- Re6RhRu3 (P63mc), (21-30) surface: ML-r2SCAN work function 4.65 eV
- SrIrGa<sub>3</sub> intermetallic (I4mm), neutral iridium-site vacancy, in the iridium-rich limit: ML-r2SCAN defect formation energy 1.72 eV